Neural-network predictions for real and hypothetical materials (not calculations)

| Formula | Space group | System | Method | Remark | Result |
|---|---|---|---|---|---|
| CsAsF6 | R-3, No. 148 | - | ML-r2SCAN | - | bulk modulus B_0 14 GPa |
| melt-quenched amorphous In2O3-PbO-WO3-Ga2O3 (molar ratio 44.7:27.3:21.2:6.8) | - | - | ML-r2SCAN+rVV10 | a learned potential made the glass | elastic modulus 71 GPa |
| InY3Ho3Ge8 | Pm-3m, No. 221 | - | ML-r2SCAN | - | bulk modulus B_0 76 GPa |
| Ni3Cu3Ge2Te8 | Pmm2, No. 25 | (112)-oriented surface | ML-r2SCAN+rVV10 | - | work function Φ 4.9 eV |
| a-Fe77Mg19P4 | - | - | ML-r2SCAN | a learned potential made the glass | dens. 6.1 g/cm^3 |
| monolayer α-In2Se3 (octahedral In down) on NiAl(110) | - | - | ML-r2SCAN+rVV10 | - | ideal work of separation (unrelaxed) 2.3 J/m² |
| TiPbSe3 | Pnma, No. 62 | - | ML-r2SCAN+rVV10 | - | hole effective mass m_h* 0.5 m_0 |
| WZrLi6S8 | F-43m, No. 216 | V_W^{0}, tungsten chemical potential at its upper limit | ML-r2SCAN | - | energy of formation 5.7 eV |
| melt-quenched amorphous S76As12Te12 | - | - | ML-r2SCAN with HSE06's shift | a learned potential made the glass; this method failed a lab check | predicted Tauc gap energy E_T 1.6 eV |
| Bi | R-3m, No. 166 | dilute solid solution of tin | ML-r2SCAN+rVV10 | - | ΔH_sol (elemental solute reference) 0.2 eV |
| C26H34N2O4 | P1, No. 1 | (111)-oriented surface | ML-r2SCAN | - | surface energy γ 0.1 J/m² |
| Y3Ge8Ir | R-3m | - | ML-r2SCAN | - | Drude plasma energy ħΩ_p 3.4 eV |